Estimates, from a fitted model

Columns: ML-estimated thermal conductivity k [W/(m K)]; ML-estimated highest optical phonon frequency [wavenumbers]; ML-estimated bulk modulus [GPa]; ML-estimated formation enthalpy [eV/atom]; ML-estimated shear modulus μ [GPa]
KLa(WS4)2, 1.2 486 30 -1.06 12.5
Na4Li3Mg3CdP5, 2.4 383 41 -0.72 30.0
La3AgSnS7, 0.9 383 59 -1.74 28.6
Ba3Fe2SnO4, 1.5 498 73 -2.09 38.4
Cs4CoCl6, 0.64 246 16 -1.96 7.3
Ge2Mn3Te6, 1.6 270 28 -0.34 14.5
TiPbSe2, 4.9 270 52 -0.95 20.0
BaAl2GeS6, 1.0 508 38 -1.37 21.5